compound	functional	remark	work of interfacial separation per unit area [J m⁻²]
rutile-structured ZnF2 (110)/Fe (110) interface	ML-r2SCAN+rVV10	this method failed a lab check	1.05